Estimates, from a fitted model

# ML-estimated room-temperature thermal conductivity [W/(m K)]
TmRhP: 7.8
AlHo2SbO7: 2.15
FeCdSbF: 2.30
CuBiSeCl2: 0.82
BaTeH4O6: 1.22
BeAl1.99Cr0.01O4: 31.2
CdNiCr4S8: 3.02
AlSbSe3: 0.98
CoSi3Br14: 0.88
SrAlInO4: 2.89
ICrSe2: 1.57
Sr0.999Eu0.001F2.001: 7.7
ZrZn2Pt2: 18.9
CoSbSe4: 1.93
Na2ZrTeO6: 3.73
Hg0.68Cd0.32Se: 0.96
Cd0.96Be0.04Te: 2.80
Gd3TaO7: 1.22
Lu2Al4SbAsH12: 2.56
Sr2BiClO3 (P4/nmm): 1.57
Cu3CrSe4: 2.63
CaAg2SnS4: 0.65
K15Hg3SbP6: 1.06
Zn3W2O9 (Pna2_1, orthorhombic): 2.25
Zn11Sn2Sb10: 2.28
Ca0.32Sr0.68MoO3: 8.3
CdF: 4.55
NbAg3Se4: 0.99
Tb2AlRh3: 20.8
YIrSb: 8.7
EuBr3: 1.14
Sr2PtO4: 2.85